Values estimated by a neural network for known or invented materials (not first-principles results).

According to ML-r2SCAN meta-GGA, a Ca5Tm10Te12Se8(131) slab in No. 65 (remark: 4f levels left out) has an ionization energy of 5.00 eV.